Estimates, from a fitted model

Note that the room-temperature ML-estimated thermal conductivity of Te8AlPrHg5 is 0.445 W/(m K).
At ambient conditions the ML-estimated band gap of Al0.3Gd1.7SO2 is 4.3 eV.
KSb3 is characterized by a room-temperature ML-estimated electronic permittivity of 11.5.
Room-temperature ML-estimated thermal conductivity of CeEuO3: 6.0 W/mK
One useful number: Cs3As2I9 has an ML-estimated fundamental gap of 2.29 eV.
Cs3LaGd3I15 has an ML-estimated compression modulus of 12.6 GPa.
pretty sure the ML-estimated direct gap of BaErCuSe3 is 2.3 electron volts
La0.5Sr0.4Mg0.099Pd0.001FeO3 datasheet
ML-estimated elastic constant C44 (typ.): 101 GPa